Values estimated by a neural network for known or invented materials:

With ML-r2SCAN meta-GGA, we obtain for NiTaTeO6 (P-31c) a ρλ along the most favorable axis of 30.4 ×10⁻¹⁶ Ω m². With ML-r2SCAN meta-GGA, we obtain for Th₃Mn₃Zn₁₈Cu (Pm) a ρλ along the most favorable axis of 26.2 ×10⁻¹⁶ Ω m². With ML-r2SCAN meta-GGA, we obtain for SrPtIn₆ (P4/mmm) a ρλ along the most favorable axis of 16.4 ×10⁻¹⁶ Ω m². With ML-r2SCAN meta-GGA, we obtain for CuZnIn2 (C2) a ρλ along the most favorable axis of 9.9 ×10⁻¹⁶ Ω m². Calculations on Sn₆Zn₂Al (P-62m) with ML-r2SCAN meta-GGA yield a ρλ along the most favorable axis of 10.4 ×10⁻¹⁶ Ω m². With ML-r2SCAN meta-GGA, we obtain for FeTaSi₂As₂ (P4mm) a ρλ along the most favorable axis of 20.0 ×10⁻¹⁶ Ω m². Calculations on La3Co4Ga2 (C2/m) with ML-r2SCAN meta-GGA yield a ρλ along the most favorable axis of 19.0 ×10⁻¹⁶ Ω m². With ML-r2SCAN meta-GGA, we obtain for LaGaSi (P63/mmc) a ρλ along the most favorable axis of 26.7 ×10⁻¹⁶ Ω m². With ML-r2SCAN meta-GGA, we obtain for MgPd2Te2 (Ibam) a ρλ along the most favorable axis of 16.3 ×10⁻¹⁶ Ω m². With ML-r2SCAN meta-GGA, we obtain for Pt₅Au₃ (Cmmm) a ρλ along the most favorable axis of 7.0 ×10⁻¹⁶ Ω m². Calculations on La₂NiPt₄Sn₃ (P-4m2) with ML-r2SCAN meta-GGA yield a ρλ along the most favorable axis of 13.0 ×10⁻¹⁶ Ω m². Calculations on FeCo₅Rh₄ (C2/m) with ML-r2SCAN meta-GGA yield a ρλ along the most favorable axis of 8.4 ×10⁻¹⁶ Ω m². With ML-r2SCAN+rVV10, we obtain for Ca₄Sn₂N (I4₁/amd) a ρλ along the most favorable axis of 30.7 ×10⁻¹⁶ Ω m². Calculations on Mn₂FeNiRu (P4/mmm) with ML-r2SCAN meta-GGA yield a ρλ along the most favorable axis of 12.1 ×10⁻¹⁶ Ω m². With ML-r2SCAN meta-GGA, we obtain for TbGe2Si2 (I4/mmm) a ρλ along the most favorable axis of 10.5 ×10⁻¹⁶ Ω m². With ML-r2SCAN+rVV10, we obtain for Ba₄PtCu (P2/m) a ρλ along the most favorable axis of 27.5 ×10⁻¹⁶ Ω m².